ML-r²SCAN with hybrid band edges gives AlGaO$_{3}$ on top of germanium (remark: a learned potential made the glass; this method failed a lab check) a CBO (AlGaO$_{3}$ − Ge) of 1.29 eV.
an ML model of the study of a defect (r²SCAN+rVV10, against HSE06's band edges) gives substitutional Ga on the Zr site in SnZrO$_{3}$ (#148) (remark: further charges may be stable) a defect formation energy at mid-gap under the most favorable growth conditions of 0.07 eV.